# Machine-learning estimates for known or invented materials (not first-principles results)

Calculations on TbCu4Cd [F-43m, #216] with ML-r2SCAN yield an elastic tensor component C11 of 168 GPa.
Calculations on Ca2Ag(PO4)2 [P21/c] with ML-r2SCAN+U yield an elastic tensor component C11 of 110 GPa.
Calculations on Gd2H4S [R-3m, #166] with ML-r2SCAN yield an elastic tensor component C11 of 174 GPa.
Calculations on LaLiTeSe [P21/c] with ML-r2SCAN+rVV10 yield an elastic tensor component C11 of 74 GPa.